Estimates, from a fitted model

ML-estimated melting point [K]:
Fe3Cd | 1361
TbBiO3 | 1698
Ru8Si9Tm26 | 1635
AuIF6 | 383
SiAu | 958
rubidium lead trichloride | 728
NdO6 | 736
ClN3 | 230